# Machine-learning estimates for real and hypothetical materials (not first-principles results)

melt-quenched amorphous SiHfMgAlOx (Si:Hf:Mg:Al = 50:30:15:5) by ML-r2SCAN+rVV10 (remark: a learned potential made the glass) → Young's modulus 95 GPa
melt-quenched amorphous Si–Sb–Te (17 at.% Si, 50 at.% Sb and 33 at.% Te) by ML-r2SCAN+rVV10 (remark: a learned potential made the glass) → Young's modulus 26.9 GPa
melt-quenched amorphous Ti–Ca–Te (56 at.% Ti, 25 at.% Ca and 19 at.% Te) by ML-r²SCAN (remark: a learned potential made the glass; the modulus is about 15% above a fully relaxed glass's) → Young's modulus 47.7 GPa
a-W–Y (74 at.% W and 26 at.% Y) by ML-r²SCAN (remark: a learned potential made the glass; the modulus is about 15% above a fully relaxed glass's) → Young's modulus 109 GPa
melt-quenched amorphous Al–Si–N (18 at.% Al, 53 at.% Si and 29 at.% N, ρ = 2.938 g/cm³) by ML-r2SCAN+rVV10 (remark: a learned potential made the glass) → Young's modulus 205 GPa
amorphous In16Ge31Se53 by ML-r2SCAN+rVV10 (remark: a learned potential made the glass) → Young's modulus 31.3 GPa
amorphous Co47H53 at 2.240 g/cm³ by ML-r2SCAN+rVV10 (remark: a learned potential made the glass) → Young's modulus 183 GPa
melt-quenched amorphous SiTiPOx (Si:Ti:P = 71:23:6) by ML-r2SCAN+rVV10 (remark: a learned potential made the glass) → Young's modulus 62 GPa